Surrogate-model predictions

| Crystal | Symmetry | System | Method | Result |
|---|---|---|---|---|
| monoclinic HfO$_2$ | P2$_1$/c | Br-Li pair (Br$_{O}$–Li$_{i}$) | ML-predicted HSE06 | binding energy (neutral defects, positive = bound) 0.84 eV |
| SiC | P63mc | As migration by the interstitial mechanism, 4H, charge +1 | estimated HSE06 | migration barrier 2.47 eV |